These calculated values have been blurred a little, so none is exact

When Sn hopping between interstitial positions in polar orthorhombic hafnia (space group Pca2₁) (neutral) is calculated with approximate DFT (r2SCAN), the energy barrier for migration along [1 0 0] is 1.63 eV.

We ran approximate hybrid DFT (HSE06) on C on N's site next to interstitial F in wurtzite GaN (space group P63mc) (remark: C_N–F_i can rearrange into a lower defect; F_i can rearrange into a lower defect) and found that its binding energy for (C_N–Fᵢ)[2-] from C_N[1-] + Fᵢ[1-] (energy released on pairing) is -0.33 eV.

We ran approximate hybrid DFT (HSE06) on interstitial H next to interstitial O in alpha-Al2O3 (space group R-3c) (remark: the host may rearrange around H_i–O_i(-3)) and found that its (1-/3-) charge transition level above the VBM is 6.88 eV.